Properties predicted by machine learning for real and hypothetical materials (not first-principles results).

When orthorhombic Sc₂OS₂ (Immm) is calculated with ML-r2SCAN+rVV10, the mean lattice thermal conductivity with one isotope of each element at 300 K by the Boltzmann equation in r2SCAN is 12.9 W/(m K). When monoclinic K₄LiSi₃Ge₇As₁₀ (P2₁) is calculated with ML-r2SCAN+rVV10, the mean lattice thermal conductivity with one isotope of each element at 300 K by the Boltzmann equation in r2SCAN is 0.76 W/(m K). When melt-quenched amorphous Ca₀.₅₆Al₀.₂₃Te₀.₁₁Ti₀.₁O₁.₃₂₅ is calculated with ML-r2SCAN with HSE06's shift (remark: a learned potential made the glass; this method failed a lab check), the predicted Tauc gap is 4.48 eV. We ran ML-HSE06 on monoclinic Eu₂SiO₅ (P2₁/c) and found that its electronic permittivity is 3.58. When La2Ti2BMoO9 (R-3m) is calculated with ML-r2SCAN+U, the predicted band gap is 0.65 eV. We ran ML-r2SCAN+U on a (102) slab of tetragonal K₂MnZr₂O₇ (potassium manganese zirconium oxide) (P4̄2₁m) and found that its surface energy is 0.94 J/m². We ran ML-r2SCAN+rVV10 on a (130) slab of orthorhombic LiGaAl₃As₃Se₂ (Imm2) (from the bulk band edges) and found that its ionization potential is 5.68 eV. We ran ML-r2SCAN+rVV10 on nickel monoaluminide (110)/indium tantalate (010) (wolframite structure) (remark: this method failed a lab check) and found that its work of separation is 1.49 J/m². When Y6Bi5N (C2/m) is calculated with ML-r2SCAN+rVV10, the plasma frequency is 1.69 eV. When the Td-MoTe₂/single-layer zirconium disulfide contact is calculated with ML-r2SCAN+rVV10 with HSE06 band edges (remark: this method failed a lab check), the electron barrier is 0.27 eV. We ran ML-HSE06 on the (101) surface of Nd2WO6 (P212121) (from the bulk band edges) (remark: 4f levels left out) and found that its ionization potential is 7.27 eV. We ran ML-r2SCAN+rVV10 on orthorhombic Sr-Be-Bi compound SrBeBi₂ (Cmcm) and found that its predicted band gap is 0.00 eV.